Machine-learning estimates, not calculations

PtTe2(0001) on CdSnP2(110); ML-r2SCAN+rVV10 (remark: this method failed a lab check: work of separation); work of separation: 0.42 J/m²
SrRuO3(010) on BaSnO3(110); ML-r2SCAN+rVV10 (remark: this method failed a lab check: work of separation); work of separation: 1.62 J/m²